These calculated values have been blurred a little, so none is exact

## Al2O3 (C2/m), vanadium migration by the interstitial mechanism, θ-phase, charge +3, unpaired electrons: 2
approximate r2SCAN results
migration barrier height along [0 1 0]: 0.87 eV

## zinc-blende InP, vacancy-mediated Mg_In (V_In partner) carrying total charge -4
approximate HSE06 results
remark: The guest and the vacancy have formal charges of one sign, so they may repel, and be kept together only by the definition; In r2SCAN a form with the empty site further from the guest, or the host further rearranged, lies up to 0.2 eV below the lowest compact form
migration barrier (in all three dimensions): 1.83 eV

## TiC, Cr_Ti + V_Ti complex, rock-salt
approximate r2SCAN results
remark: The search reached its limit of time before it had tried every likely hop, so a lower path is likelier than usual; The C atoms round a vacancy of Ti can bond to each other in many ways, of which a search meets only some
rate-limiting migration barrier (in all three dimensions): 7.07 eV

## In0.5Ga0.5As, with In and Ga in alternate (001) planes (the real alloy is mostly random), interstitial Fe atoms with charge +1, unpaired electrons: 3
approximate r2SCAN results
remark: The search reached its limit of time before it had tried every likely hop, so a lower path is likelier than usual
diffusion barrier (within the (0 0 1) plane): 0.44 eV